Estimates, from a fitted model

# ML-estimated incompressibility [GPa]
barium bromide chloride is 31.6
Fe<sub>1.39</sub>Bi<sub>3.61</sub>S<sub>7</sub> (space group #12) is 39.7
MgCl is 33.6
MgFeSiO<sub>4</sub> is 143
BaFe<sub>2</sub>Ga<sub>9</sub> is 73
VHO<sub>2</sub> is 131
PrDyO<sub>3</sub> is 150
V<sub>0.93</sub>Mo<sub>0.07</sub>O<sub>2</sub> is 168